# ML estimates for materials that may not exist

When calcium indium arsenide (Ca$_{3}$InAs$_{3}$) (Pnma, #62) is calculated with ML-HSE06, the predicted bandgap is 1.23 eV.
We ran ML-HSE06 on CaAl$_{2}$SiO$_{6}$ (P-1, #2) and found that its predicted bandgap is 6.74 eV.
When GdHPo (P-6m2) is calculated with ML-HSE06, the predicted bandgap is 1.99 eV.
When Sr$_{4}$TeS$_{5}$ (I4$_{1}$/amd, #141) is calculated with ML-G0W0 with spin-orbit coupling, the predicted bandgap is 1.76 eV.
When zinc cadmium mercury sulfide (ZnCd$_{2}$Hg$_{3}$S$_{6}$) (P-3m1, #164) is calculated with ML-HSE06, the predicted bandgap is 1.42 eV.
We ran ML-HSE06 on K$_{3}$(B$_{12}$H$_{12}$)Cl (R-3m, #166) and found that its predicted bandgap is 6.50 eV.
We ran ML-HSE06 on calcium tin vanadium oxide (CaSnV$_{2}$O$_{8}$) (P-1, #2) and found that its predicted bandgap is 4.40 eV.
When LiTl$_{2}$TaSeS$_{3}$ (Pc, #7) is calculated with ML-HSE06, the predicted bandgap is 2.67 eV.
We ran ML-HSE06 on MgTi10Mn7O34 (I41md) and found that its predicted bandgap is 1.75 eV.
When gadolinium copper fluoride (Gd$_{2}$CuF$_{11}$) (P-1, #2) is calculated with ML-HSE06, the predicted bandgap is 2.35 eV.
We ran ML-HSE06 on VSi$_{2}$O$_{2}$N$_{3}$ (Fdd2, #43) and found that its predicted bandgap is 2.67 eV.
We ran ML-HSE06 on Ca$_{5}$TeSe$_{5}$ (C2/m, #12) and found that its predicted bandgap is 1.94 eV.